Estimated by a model fitted to DFT

TiAl(101) on ZnTiO3(10−14) (ilmenite structure) / ML-predicted r²SCAN+rVV10 (remark: this method failed a lab check: a work of adhesion's change between two substrates) / work of separation: 2.15 J/m2
hexagonal Pt2Ge (10-11) on top of tetragonal RuIn3 (001) / ML-predicted r²SCAN+rVV10 (remark: this method failed a lab check: work of separation) / work of separation: 2.48 J/m2
cubic ScRh3 (111) on top of cubic Cs2GeF6 (111) / ML-predicted r²SCAN+rVV10 (remark: this method failed a lab check: work of separation) / work of separation: 0.45 J/m2
Fm-3m HoTe(100) on Fm-3m Na2Se(111) / ML-predicted r²SCAN+rVV10 (remark: this method failed a lab check: work of separation) / work of separation: 0.36 J/m2
Y (0001)/HfC (110) interface / ML-predicted r²SCAN+rVV10 (remark: this method has passed no lab check, and failed one on pairs that react) / work of separation: 4.22 J/m2
hexagonal YSi2 (11-20) on top of cubic LaPb3 (111) / ML-predicted r²SCAN+rVV10 / work of separation: 1.24 J/m2
tetragonal BaTe2 (100) on top of trigonal SrMg2Bi2 (10-11) / ML-predicted r²SCAN+rVV10 / work of separation: 0.53 J/m2
hexagonal V2AlC (0001) on top of cubic Au (110) / ML-predicted r²SCAN+rVV10 / work of separation: 3.53 J/m2
monoclinic NbTe2 (20-1) on top of hexagonal Zn (10-10) / ML-predicted r²SCAN+rVV10 / work of separation: 0.55 J/m2
tetragonal Ta2Se (001) on top of tetragonal Nb5Se4 (110) / ML-predicted r²SCAN+rVV10 / work of separation: 0.61 J/m2
tetragonal HfO2 (100) on top of monoclinic BiVO4 (010) / ML-predicted r²SCAN+rVV10 / work of separation: 1.05 J/m2
rhombohedral Y2C (10-14) on top of cubic CsAu (110) / ML-predicted r²SCAN+rVV10 (remark: this method failed a lab check: work of separation) / work of separation: 1.09 J/m2
hexagonal Ti (0001) on top of hexagonal BaAl2O4 (0001) / ML-predicted r²SCAN+rVV10 (remark: this method failed a lab check: work of separation) / work of separation: 2.57 J/m2
Fm-3m Co2MnSi(110) on P-62m CaP(10-10) / ML-predicted r²SCAN+rVV10 (remark: this method failed a lab check: work of separation) / work of separation: 2.17 J/m2
cubic ScAl3 (100) on top of cubic Au (100) / ML-predicted r²SCAN+rVV10 / work of separation: 3.46 J/m2
orthorhombic Co2Si (100) on top of cubic ScPt (110) / ML-predicted r²SCAN+rVV10 / work of separation: 3.69 J/m2
Pm-3m SrTiO3(100) on P42/mnm GeO2(100) / ML-predicted r²SCAN+rVV10 / work of separation: 0.88 J/m2
tetragonal Zr2Si (001) on top of cubic ThTe (111) / ML-predicted r²SCAN+rVV10 / work of separation: 2.32 J/m2
cubic ScAl3 (111) on top of rhombohedral Cs2O (0001) / ML-predicted r²SCAN+rVV10 (remark: this method failed a lab check: work of separation) / work of separation: 0.51 J/m2
trigonal Zr5Te6 (10-11) on top of cubic Pt (100) / ML-predicted r²SCAN+rVV10 / work of separation: 2.99 J/m2
tetragonal RuO2 (101) on top of cubic Au (111) / ML-predicted r²SCAN+rVV10 / work of separation: 1.02 J/m2
orthorhombic ZrGe (001) on top of cubic Tl2PtCl6 (111) / ML-predicted r²SCAN+rVV10 (remark: this method failed a lab check: work of separation) / work of separation: 1.22 J/m2
trigonal TiSe2 (0001) on top of cubic Cs2SnCl6 (111) / ML-predicted r²SCAN+rVV10 (remark: this method failed a lab check: work of separation) / work of separation: 0.26 J/m2
tetragonal In (110) on top of orthorhombic ScAlN2 (010) [wurtzite (10-10)] / ML-predicted r²SCAN+rVV10 (remark: this method failed a lab check: work of separation) / work of separation: 1.38 J/m2
cubic LaPt2 (110) on top of cubic Ca (110) / ML-predicted r²SCAN+rVV10 / work of separation: 2.33 J/m2
rhombohedral LaCuO3 (01-12) on top of cubic Co2MnGe (100) / ML-predicted r²SCAN+rVV10 / work of separation: 5.11 J/m2
orthorhombic GdAlO3 (001) on top of monoclinic Lu2WO6 (001) / ML-predicted r²SCAN+rVV10 / work of separation: 2.66 J/m2
Cmcm CaTi2O4(001) on Fm-3m YH2(110) / ML-predicted r²SCAN+rVV10 / work of separation: 1.6 J/m2
hexagonal ScB2 (0001) on top of cubic CuAu3 (100) / ML-predicted r²SCAN+rVV10 / work of separation: 3.93 J/m2
cubic LaPb3 (100) on top of tetragonal MgTa2O6 (101) / ML-predicted r²SCAN+rVV10 (remark: this method failed a lab check: work of separation) / work of separation: 1.06 J/m2
tetragonal SrMoO4 (101) on top of orthorhombic Cu2CdSiSe4 (010) / ML-predicted r²SCAN+rVV10 / work of separation: 0.39 J/m2
orthorhombic OsSb2 (010) on top of rhombohedral CdCl2 (0001) / ML-predicted r²SCAN+rVV10 / work of separation: 0.22 J/m2